Learned estimates of DFT results for possibly hypothetical materials.

[ML-r²SCAN+rVV10 with HSE06 band edges] Im-3m Nb(110)/Fm-3m K2Pt(110), coincidence cell 2 (remark: this method failed a lab check): n-type barrier height = 0.15 eV
[ML-r²SCAN] N4Co2C [Fd-3m], neutral N vacancy, N-rich: energy of formation = 0.58 eV
[ML-r²SCAN] Sc6SbRh2 [P-62m]: G = 29.7 GPa
[ML-r²SCAN+rVV10] Fm-3m Cu(110) on Fm-3m Rb2Se(111) (remark: this method failed a lab check): ideal work of separation (W_sep) = 0.62 J/m^2
[ML-r²SCAN] tetragonal Fe3CoRh12 [No. 123]: intraband plasma frequency = 4.79 eV
[ML-r²SCAN] monoclinic AlZnGa6Co4Rh4 [No. 8]: intraband plasma frequency = 3.93 eV
[ML-DD-RSH-CAM] AgBi2AlS5 [Cmc21], Al on Bi's site (remark: further charges may be stable): (1-/0) thermodynamic transition level above the valence band edge = 1.50 eV
[ML-HSE06] monoclinic BiAlTe3(10-2) surface [No. 11], from the bulk band edges: VBM depth below vacuum = 5.34 eV
[ML-HSE06] cubic Sr6Sn2NF [No. 225]: estimated band gap = 0.35 eV
[ML-r²SCAN+U+rVV10] rhombohedral PbSnO3 [No. 148]: estimated band gap = 2.92 eV
[ML-HSE06] tetragonal Sr2SiO3F2(110) surface [No. 87], from the bulk band edges: VBM depth below vacuum = 7.00 eV
[ML-r²SCAN+U and HSE06] trigonal K3YSb2O6 [No. 164]: ε∞ = 3.28
[ML-r²SCAN] CsSc2Ag3S5 [Cmcm], temperature: 300: isotope-pure κph at room temperature, averaged over directions (BTE, r2SCAN) = 0.90 W/(m·K)
[ML-r²SCAN] cubic Hf8Th4O9 [No. 220]: estimated band gap = 0.00 eV
[ML-r²SCAN+rVV10 with HSE06 band edges] 1L-GaS on a Sn(100) electrode (remark: this method failed a lab check): n-type barrier height = 0.67 eV
[ML-r²SCAN] orthorhombic TiAlSi [No. 63]: electrical resistivity at 300 K = 16.8 μΩ cm
[ML-HSE06] cubic BaTe [No. 225], substitutional lanthanum impurity at the barium site (remark: further charges may be stable): (0/1+) thermodynamic transition level above the valence band edge = 2.32 eV
[ML-r²SCAN+rVV10] P-3m1 Li2CeN2(0001) on P63/mmc Ru(10-11), coincidence cell 4 (remark: this method failed a lab check): ideal work of separation (W_sep) = 2.15 J/m^2
[ML-r²SCAN+rVV10] amorphous AlSiYON (31.4 at.% Al, 6.7 at.% Si, 3.8 at.% Y, 42.5 at.% O and 15.7 at.% N) (remark: a learned potential made the glass): mass density ρm = 3.30 g cm⁻³
[ML-r²SCAN with HSE06's shift] amorphous Si43B34Al23 oxide (remark: a learned potential made the glass; this method failed a lab check): estimated Tauc band gap = 7.22 eV
[ML-r²SCAN] orthorhombic Sr2In3Sn3(112) surface [No. 47]: specific surface energy = 0.47 J/m^2
[ML-r²SCAN] hexagonal PdRhTe3 [No. 186]: electrical resistivity at 300 K = 55 μΩ cm
[ML-r²SCAN+rVV10 with HSE06 band edges] monoclinic Sb4TeSe5 [No. 10], selenium on the tellurium site (remark: further charges may be stable): (0/1+) thermodynamic transition level above the valence band edge = 0.01 eV
[ML-r²SCAN with HSE06 band edges] tetragonal BaSnO3 [No. 140], substitutional lanthanum impurity at the barium site, growth conditions most conducive to defect formation (remark: further charges may be stable): formation energy ΔEf with the Fermi level at the center of the bandgap = -1.43 eV
[ML-r²SCAN] Er–β-Ga2O3(100) interface: interfacial energy γ = -6.94 J/m^2
[ML-r²SCAN+U+rVV10] trigonal K2CsVCl6 [No. 143]: electron band mass = 24.4 m_0
[ML-r²SCAN+rVV10 with HSE06 band edges] R-3c Ga2O3(0001) on P42/nmc ZrO2(001): valence-band offset (Ga2O3 minus ZrO2) = 0.98 eV
[ML-r²SCAN+rVV10 on a learned potential's paths] orthorhombic Zn2AlSbSe2 [No. 44], migration of the selenium vacancy, ion charge: -2, path: the easiest: activation barrier for hopping = 1.60 eV
[ML-r²SCAN] hexagonal NbW7C8 [No. 187]: E_f = -0.16 eV/atom
[ML-HSE06] trigonal Zn5Se4S [No. 156]: ε∞ = 5.77
[ML-r²SCAN+rVV10] C9H15NO8 [P21], (100) surface: specific surface energy = 0.20 J/m^2
[ML-r²SCAN+rVV10] rhombohedral RbLi2YCl6 [No. 148], neutral chlorine vacancy, at the Cl-rich extreme: energy of formation = 4.89 eV